Estimates, from a fitted model

ML-estimated Young's modulus [GPa]:
Ag2S0.98Se0.02 is 30
Hf0.4Zr0.6B2 is 532
Cr0.73Fe0.27 is 280
SrLa2IrO6 is 130
Ti2AlC0.48N0.52 is 290
La2.6Ho0.4NbO7 is 170
Nd0.9Ho0.1CoO2.985 is 230
BY(BiO3)2 is 100
Nb1.21Ge1.79 is 260
Na3MoN3 is 68
Y2TaNbO8 is 190
Mn2CuGa (F-43m) is 140
Au2Sr0.9Ca0.1Al2O7 is 110
Ta1.2Ti6.8O0.02 is 120
Tb2MgSi2 is 150
AlGe2 is 90